- ScSbS3 (C2/m): ML-r2SCAN+rVV10 formation energy -1.2 eV/atom
- Si0.1875Ge0.75Sn0.0625/Al0.6875Ga0.3125As on Si0.9375Ge0.0625(110): ML-HSE06 with spin–orbit coupling (remark: this method failed a lab check) hole barrier from the first layer into the second 1.0 eV
- Sr2LaInO (P4/mmm), neutral O vacancy, O-rich: ML-r2SCAN+rVV10 formation energy 7.2 eV
- melt-quenched amorphous P2O5-Nb2O5 (39 mol% Nb2O5, balance P2O5): ML-r2SCAN+rVV10 (remark: a learned potential made the glass) formation energy -2.5 eV/atom